formula, functional, remark, electron barrier from the first layer into the second [eV]
"interface of β-AlIn₀.₅Ga₀.₅O₃ with β-(Al₀.₃₇₅Ga₀.₆₂₅)₂O₃, (−201) orientation, at the in-plane lattice constant of β-Al₀.₅Ga₁.₅O₃", an ML model of a dielectric-dependent hybrid + spin-orbit coupling, this method failed a lab check, 0.4
"interface of β-(Al₀.₆₂₅Ga₀.₃₇₅)₂O₃ with β-Al₀.₂₅In₀.₂₅Ga₁.₅O₃, (001) orientation, at the in-plane lattice constant of β-Ga₂O₃", an ML model of a dielectric-dependent hybrid + spin-orbit coupling, this method failed a lab check, -1.1
"interface of LaGaO₃ with Ba₀.₅Sr₀.₅TiO₃, (001) orientation, at the in-plane lattice constant of SrTiO₃", an ML model of a dielectric-dependent hybrid + spin-orbit coupling, this method failed a lab check, -2.1
"interface of β-Ga₂O₃ with β-(Al₀.₆₂₅Ga₀.₃₇₅)₂O₃, (010) orientation, at the in-plane lattice constant of β-ScInO₃", an ML model of a dielectric-dependent hybrid + spin-orbit coupling, this method failed a lab check, 1.2
"interface of SrSnO₃ with NaTa₀.₇₅Nb₀.₂₅O₃, (001) orientation, at the in-plane lattice constant of SrZr₀.₇₅Ti₀.₂₅O₃", an ML model of a dielectric-dependent hybrid + spin-orbit coupling, this method failed a lab check, 0.0
LaInO3/SrHf0.25Ti0.75O3 on BaZrO3(001), an ML model of a dielectric-dependent hybrid + spin-orbit coupling, this method failed a lab check, -1.2
"interface of SrSnO₃ with AgTaO₃, (001) orientation, at the in-plane lattice constant of PrScO₃", an ML model of a dielectric-dependent hybrid + spin-orbit coupling, this method failed a lab check, 0.0
"interface of β-(Al₀.₁₂₅Ga₀.₈₇₅)₂O₃ with β-Al₁.₂₅In₀.₂₅Ga₀.₅O₃, (010) orientation, at the in-plane lattice constant of β-Al₀.₂₅In₀.₂₅Ga₁.₅O₃", an ML model of a dielectric-dependent hybrid + spin-orbit coupling, this method failed a lab check, 0.5
"interface of Ba₀.₅Ca₀.₅Hf₀.₂₅Sn₀.₇₅O₃ with SrSnO₃, (001) orientation, at the in-plane lattice constant of NdScO₃", an ML model of a dielectric-dependent hybrid + spin-orbit coupling, this method failed a lab check, -0.8
β-Ga2O3/β-AlGaO3 on β-In0.5Ga1.5O3(010), an ML model of a dielectric-dependent hybrid + spin-orbit coupling, this method failed a lab check, 1.0
"interface of CdHfO₃ with BiScO₃, (001) orientation, at the in-plane lattice constant of SrTiO₃", an ML model of a dielectric-dependent hybrid + spin-orbit coupling, this method failed a lab check, -0.2
"interface of LaAlO₃ with Ba₀.₅Pb₀.₅TiO₃, (001) orientation, at the in-plane lattice constant of SrHf₀.₇₅Sn₀.₂₅O₃", an ML model of a dielectric-dependent hybrid + spin-orbit coupling, this method failed a lab check, -1.8
"interface of β-(Al₀.₃₇₅Ga₀.₆₂₅)₂O₃ with β-(In₀.₁₂₅Ga₀.₈₇₅)₂O₃, (010) orientation, at the in-plane lattice constant of β-Al₀.₅Ga₁.₅O₃", an ML model of a dielectric-dependent hybrid + spin-orbit coupling, this method failed a lab check, -1.1
"interface of SrSnO₃ with Sr₀.₅Pb₀.₅SnO₃, (001) orientation, at the in-plane lattice constant of BaTiO₃", an ML model of a dielectric-dependent hybrid + spin-orbit coupling, this method failed a lab check, 0.1
AgNbO3/SrZrO3 on BaSnO3(001), an ML model of a dielectric-dependent hybrid + spin-orbit coupling, this method failed a lab check, 2.5
"interface of Ba₀.₅Sr₀.₅TiO₃ with NaTaO₃, (001) orientation, at the in-plane lattice constant of KNbO₃", an ML model of a dielectric-dependent hybrid + spin-orbit coupling, this method failed a lab check, 0.4
"interface of CaZr₀.₂₅Sn₀.₇₅O₃ with SrSnO₃, (001) orientation, at the in-plane lattice constant of Ba₀.₅Pb₀.₅ZrO₃", an ML model of a dielectric-dependent hybrid + spin-orbit coupling, this method failed a lab check, -1.2
"interface of KTaO₃ with KTa₀.₇₅Sb₀.₂₅O₃, (001) orientation, at the in-plane lattice constant of NaNbO₃", an ML model of a dielectric-dependent hybrid + spin-orbit coupling, this method failed a lab check, 0.3
KSbO3/PbZr0.75Ti0.25O3 on YLuO3(001), an ML model of a dielectric-dependent hybrid + spin-orbit coupling, this method failed a lab check, 2.9
β-Al0.5In0.25Ga1.25O3/β-Al1.5In0.5O3 on β-Al0.25Ga1.75O3(−201), an ML model of a dielectric-dependent hybrid + spin-orbit coupling, this method failed a lab check, 0.7
PbHf0.75Sn0.25O3/BiIn0.5Y0.5O3 on SrSnO3(001), an ML model of a dielectric-dependent hybrid + spin-orbit coupling, this method failed a lab check, 0.6
"interface of KTaO₃ with CaZrO₃, (001) orientation, at the in-plane lattice constant of Sr₀.₅Ca₀.₅SnO₃", an ML model of a dielectric-dependent hybrid + spin-orbit coupling, this method failed a lab check, 2.1
"interface of SrSnO₃ with YInO₃, (001) orientation, at the in-plane lattice constant of Ba₀.₅Pb₀.₅ZrO₃", an ML model of a dielectric-dependent hybrid + spin-orbit coupling, this method failed a lab check, 1.3
Sr0.5Pb0.5Zr0.75Hf0.25O3/PbSnO3 on BaSn0.5Ge0.5O3(001), an ML model of a dielectric-dependent hybrid + spin-orbit coupling, this method failed a lab check, -1.3